Machine-learning estimates, not calculations

Q: What does ML-predicted r²SCAN+rVV10 give for Sn(100) on TiC(110) (rock salt structure) (remark: this method has passed no lab check, and failed one on pairs that react)?
A: The interfacial cleavage energy is 2.51 J/m^2.

Q: What does ML-predicted r²SCAN+rVV10 give for CuS(0001) [P63/mmc] on a Sb2Te(0001) [P-3m1] substrate?
A: The work of separation (WoS) is 0.74 J/m^2.

Q: What does ML-predicted r²SCAN+rVV10 give for CoGa(111) [Pm-3m] on a MgO(100) [Fm-3m] substrate (remark: this method failed a lab check: work of separation)?
A: The work of separation (WoS) is 0.94 J/m^2.

Task: estimate the ML-predicted r²SCAN+rVV10 result for Ti2O(01-11) [P-3m1] on a NaInSe2(10-14) [R-3m] substrate (remark: this method failed a lab check: work of separation).
Answer: work of separation (WoS) 1.84 J/m^2